Calculated results with some random noise added

Crystal  Space group  System  Functional  Remark  Result
zinc-blende GaAs  -  S_As–V_As pair with charge -2  approximate r2SCAN  -  diffusion barrier (in all three dimensions) 2.45 eV
ZrO2  P21/c  Si migration by the interstitial mechanism, monoclinic, charge +4  approximate r2SCAN  -  migration barrier (within the (1 0 0) plane) 2.2 eV
Al2O3  R-3c  Sc migration by the vacancy mechanism, corundum, on Al's site, paired with a vacancy of Al, charge -3  approximate r2SCAN  -  migration barrier (in all three dimensions) 3.07 eV
wurtzite BeO  -  mobile interstitial Ti carrying total charge +4  approximate HSE06  In r2SCAN another form that isn't compact lies up to 0.1 eV below the one that the barrier counts from  long-range migration barrier (within the (0 0 1) plane) 2.33 eV
TiO2  I41/amd  nickel migration by the interstitial mechanism, anatase, charge +2, unpaired electrons: 2  approximate HSE06  -  migration barrier (in all three dimensions) 0.93 eV
BN  -  In atom at an interstitial site carrying total charge +1, zinc-blende  approximate HSE06  -  migration energy (in all three dimensions) 6.4 eV
SiGe  F-43m  B interstitial carrying total charge -1, ordered zinc-blende  approximate r2SCAN  -  rate-limiting migration barrier (in all three dimensions) 0.22 eV
bixbyite Y2O3  -  K atom at an interstitial site [+1]  approximate r2SCAN  -  migration energy (in all three dimensions) 1.64 eV
GaSb  F-43m  Hf migration by the interstitial mechanism, zinc-blende, charge +1, unpaired electrons: 3  approximate r2SCAN  If the spin changes on the way, to 1 unpaired electrons, the barrier in r2SCAN could be as low as 1.19 eV  migration enthalpy (in all three dimensions) 1.41 eV
Hf0.5Zr0.5O2 in hafnia's polar orthorhombic form, with Hf and Zr in alternate (001) planes  -  0 state of Zn_int  approximate HSE06  -  migration energy (along [1 0 0]) 1.27 eV
LaAlO3  R-3c  Zr(i) in charge state +2, rhombohedral, unpaired electrons: 2  approximate HSE06  In HSE06 the form with 0 unpaired electrons is 0.20 eV lower, and its own barrier is 2.22 eV  hopping barrier for long-range diffusion (in all three dimensions) 1.63 eV
ZrSiO4  I41/amd  Cu interstitial in charge state +2, zircon-type, unpaired electrons: 1  approximate r2SCAN  -  diffusion barrier (along [0 0 1]) 0.18 eV
MoS2  P63/mmc  N migration by the interstitial mechanism, bulk 2H, charge -1  approximate r2SCAN  -  hopping barrier for long-range diffusion (within the (0 0 1) plane) 2.05 eV
litharge-type SnO  -  N on O moving with a neighbouring V_O [+1]  approximate r2SCAN  -  rate-limiting migration barrier (within the (0 0 1) plane) 1.24 eV
tetragonal SrTiO3  -  Mn_i(+3), unpaired electrons: 4  approximate HSE06  -  activation energy for migration (in all three dimensions) 1.71 eV
YF3  -  -1 state of diffusing Sb interstitials, orthorhombic  approximate r2SCAN  The r2SCAN search in 64 sites also met a path whose top is at only about 0.5 eV; The lowest form's or the saddle's largest moves, in the smaller cell and then in HSE06, add up to over 0.8 Å, so HSE06's value is less sure  migration energy (within the (0 1 0) plane) 0.4 eV
diamond  -  N in interstitial configuration in the 0 charge state, unpaired electrons: 1  approximate HSE06  -  migration energy (in all three dimensions) 1.68 eV
In2O3  -  Cl_O-V_O pair carrying total charge +3, bixbyite  approximate r2SCAN  -  diffusion barrier (in all three dimensions) 2.24 eV
zinc-blende GaP  -  As_P + V_P complex carrying total charge -1  approximate r2SCAN  -  migration enthalpy (in all three dimensions) 2.24 eV
AlAs  F-43m  0 state of Te on the As site paired with a As vacancy, zinc-blende  approximate HSE06  -  migration barrier (in all three dimensions) 2.16 eV
La2O3  P-3m1  diffusing Ag interstitials with charge +1, hexagonal  approximate HSE06  -  migration enthalpy (within the (0 0 1) plane) 0.54 eV
TaN  -  Pd_Ta–V_Ta complex, WC-type  approximate r2SCAN  -  migration enthalpy (within the (0 0 1) plane) 2.3 eV
LiTaO3  -  W_int(+6), rhombohedral  approximate r2SCAN  In r2SCAN a form with the displaced host atom further from the guest, or the host further rearranged, lies up to 0.2 eV below the lowest compact form; In r2SCAN the search met a form with two or more host atoms on other elements' sites, 3.4 eV under the path's top; The lowest form's or the saddle's largest moves, in the smaller cell and then in HSE06, add up to over 0.8 Å, so HSE06's value is less sure  migration barrier (in all three dimensions) 4.37 eV
germanium  -  Mo interstitial in the 0 charge state  approximate r2SCAN  At the highest saddle the closed shell isn't the lowest electronic state; If the spin changes on the way, to 2 unpaired electrons, the barrier in r2SCAN in the smaller cell could be as low as 0.80 eV; If the spin changes on the way, to 4 unpaired electrons, the barrier in r2SCAN could be as low as 0.80 eV; If the spin changes on the way, to 4 unpaired electrons, the barrier in HSE06 could be as low as 0.87 eV  diffusion barrier (in all three dimensions) 1.85 eV
Pt  -  Mo(Pt) diffusing via V(Pt), fcc  approximate r2SCAN  -  migration enthalpy (in all three dimensions) 2.86 eV
HfSiO4  I41/amd  Mn migration by the interstitial mechanism, zircon-type, charge +3, unpaired electrons: 4  approximate r2SCAN  -  migration barrier (along [0 0 1]) 0.73 eV
fluorite CaF2  -  In interstitial in charge state +1  approximate r2SCAN  r2SCAN's barrier changed by -0.34 eV from the smaller supercell to the larger, so it may not be converged in the cell's size  hopping barrier for long-range diffusion (in all three dimensions) 1.36 eV
ZnO  P63mc  As(i) [+3], wurtzite  approximate HSE06  In r2SCAN a form with the displaced host atom further from the guest, or the host further rearranged, lies up to 0.4 eV below the lowest compact form  activation energy for migration (within the (0 0 1) plane) 1.19 eV
rutile GeO2  -  Zr interstitial in charge state +4  approximate HSE06  In r2SCAN a form with the displaced host atom further from the guest, or the host further rearranged, lies up to 0.6 eV below the lowest compact form  activation energy for migration (in all three dimensions) 2.64 eV
zinc-blende CdTe  -  Ca interstitial in charge state +2  approximate r2SCAN  -  migration barrier (in all three dimensions) 1.2 eV
bixbyite Sc2O3  -  interstitial La in the +3 charge state  approximate HSE06  -  migration barrier (in all three dimensions) 2.11 eV
Y3Al5O12  Ia-3d  interstitial In atoms [+1], garnet  approximate r2SCAN  -  energy barrier for diffusion (excluding formation) (in all three dimensions) 0.05 eV